Rough figures, taken from calculations and perturbed at random.

With approximate r2SCAN, the upper-bound migration barrier for 3D percolation for Zr diffusing interstitially in zircon-type HfO₄Si (I4₁/amd, no. 141, q=+4) is 2.3 eV.
For the Ge-vacancy pair (Ge_Al–V_O) in α-Al₂O₃ (remark: Ge_Al–v_O can rearrange into a lower defect), approximate r2SCAN gives the E(d = 3.43 Å) − E(nearest pair) for q = +3 (lowest found) as about -0.26 eV.
The short answer is that the approximate r2SCAN+rVV10 with HSE06 band edges n-type Schottky barrier height for Im-3m Nb(110) on P213 RuSi(110) (remark: this method failed a lab check: a barrier's change between two metals on one substrate) is 0.41 eV.
In this work, the E(0/-2) - E_VBM for the Sr-Ti pair (Sr_Hf–Ti_Hf) in ordered Hf₀.₅Zr₀.₅O₂ (Pc, no. 7, chemically ordered alloy) (remark: the host may rearrange around Sr_Hf–Ti_Hf(0)) at the approximate HSE06 level is about 1.50 eV.
[approximate r2SCAN] The rigid work of separation for copper deposited on a-HfO₂ (remark: a learned potential made the glass) is about 1.6 J/m^2.
System: Cmcm sodium tetrafluoroaluminate (010) covered by P4₂/nmc zirconia(100); functional: approximate r2SCAN+rVV10 with HSE06 band edges; barrier height for electrons going from NaAlF₄ to ZrO₂: -0.97 eV.
Estimated binding energy of the complex for Al_Si (q = -1) + Mg_Si (q = -2) → (Al_Si–Mg_Si) (q = -3) (positive means attraction) for the Al-Mg pair (Al_Si–Mg_Si) in beta-N₄Si₃ (P6₃/m, no. 176) (approximate r2SCAN): about -1.0 eV.
For PtSSe/Mo₀.₇₅W₀.₂₅Te₂ bilayer, the barrier height for electrons going from Mo₀.₇₅W₀.₂₅Te₂ to PtSSe expected from approximate r2SCAN+rVV10 with HSE06 band edges is -0.3 eV.
As for a Pm3̄m YAg(100) contact on P1̄ HZO(001) [baddeleyite (001)] (remark: this method failed a lab check: a barrier's change between two metals on one substrate), the n-type Schottky barrier height with approximate r2SCAN+rVV10 with HSE06 band edges comes out at 0.94 eV.
The approximate HSE06 result for the metastable E(0/-1) - E_VBM of the Al-F pair (Al_Ga–Fᵢ) in GaN (remark: Al_Ga–F_i can rearrange into a lower defect) is 0.7 eV.
Question: For La on Hf's site next to La on Zr's site in HfZrO4 (Pc, an ordered alloy), what is the metastable E(-1/-2) - E_VBM in approximate HSE06? Answer: about 0.9 eV.
Next is the Al₀.₂₅Ga₀.₇₅As/GaAs(001) heterostructure with an interfacial As atom replaced by O (2D concentration of 1.56×10¹⁴ atoms per cm²), where approximate HSE06 puts the energy of segregation to the interface from within Al₀.₂₅Ga₀.₇₅As at -0.06 eV.
If approximate HSE06 is used for the N-Si pair (N_O–Si_Al) in α-Al₂O₃ (R3̄c, no. 167) (remark: N_O–Si_Al(+4) may not be converged), the resulting E(+4/+3) - E_VBM is 0.4 eV.
According to approximate HSE06, the binding energy of the complex for neutral pair from neutral constituents (positive means attraction) for the Sr-Ti pair (Sr_Hf–Ti_Hf) in monoclinic HfO₂ (P2₁/c, no. 14) (remark: the host may rearrange around Sr_Hf–Ti_Hf(0); the host may rearrange around Sr_Hf(0)) equals 0.36 eV.
For PtSTe/HfSSe bilayer (remark: this method failed a lab check: barrier for holes), the barrier height for holes going from HfSSe to PtSTe at the approximate r2SCAN+rVV10 with HSE06 band edges level of theory is -1.04 eV.
